Estimates for ideal, clean interfaces

With ML-estimated r2SCAN+rVV10, we obtain for cubic barium oxide (100) with a tetragonal AlGaAs2 (001) [zincblende (100)] overlayer an ideal work of separation (W_sep) of 1.21 J m⁻². With ML-estimated r2SCAN+rVV10, we obtain for hexagonal boron nitride (0001) with a tetragonal tetrapalladium sulfide (001) overlayer (remark: this method failed a lab check: work of separation) an ideal work of separation (W_sep) of 0.76 J m⁻².